Estimates, from a fitted model

Columns: ML-estimated C_33 [GPa]; ML-estimated thermal conductivity [W/(m K)]; ML-estimated Debye temperature [K]; ML-estimated formation energy [eV/atom]
RbBa2Nb3O10 110 1.64 383 -3.0
YFe5Se6O21 130 2.91 334 -1.5
Mg0.056Hf0.0375Zr0.0185Al0.888N 330 10.8 818 -1.6
Tm2MgTi2Mo2Se12 100 1.10 251 -1.2
LiN6 32 3.00 337 0.29
KAlSe2 44 1.59 191 -1.4
Al5Ge3 130 25.9 357 -0.07
Mg0.99Mn0.01O2H2 49 15.7 576 -1.9
PbZn2 80 29.7 171 0.09
Mn4AsN6 290 9.7 514 -0.22
GaPSe4 40 2.03 197 -0.41
Sr4H4IrO8 120 1.92 334 -2.1
RbN6 23 1.83 225 0.23
NbMo8 480 110 441 -0.06
HoNi2B2N 320 22.4 434 -0.78
Er14Si19 180 13.3 384 -0.75